Machine-learning estimates, not calculations

Si2N2O (Cmc21), Fe on Si's site next to interstitial Mn / estimated HSE06 / binding energy for Fe_Si⁻ + Mn_i⁺ → (Fe_Si–Mn_i)⁰ (isolated defects minus complex) 1.92 eV
HfSiO4 (I4_1/amd), Zr_Hf–K_i center / ML-HSE06 (remark: shallow levels aren't counted) / (+/0) defect level above the top of the valence band 5.48 eV
beta-Ga2O3 (C2/m), Ag_Ga–Va_O center / ML-predicted HSE06 / binding energy for Ag_Ga²⁻ + Va_O⁰ → (Ag_Ga–Va_O)²⁻ (isolated defects minus complex) 1.08 eV
theta-Al2O3 (C2/m), N on O's site next to Sr on Al's site / ML-predicted HSE06 / binding energy for N_O³⁺ + Sr_Al⁺ → (N_O–Sr_Al)⁴⁺ (isolated defects minus complex) 2.24 eV
rutile (TiO2), Nb_Ti–S_O center / ML-estimated HSE06 / binding energy for Fermi level at the host's own trapped hole's level (isolated defects minus complex) -1.03 eV
zincblende AlAs, K_Al–Mg_Al center / ML-predicted HSE06 (remark: shallow levels aren't counted) / (2-/3-) defect level above the top of the valence band 1.46 eV
diamond cubic Si, pair made of an iron interstitial and a vanadium interstitial / ML-estimated HSE06 / binding energy for EF = Ev + Eg/2 (isolated defects minus complex) 0.49 eV
beta-Si3N4 (P63/m), Mn on Si's site next to Sc on Si's site / surrogate HSE06 / binding energy for Mn_Si⁺ + Sc_Si⁻ → (Mn_Si–Sc_Si)⁰ (isolated defects minus complex) 0.83 eV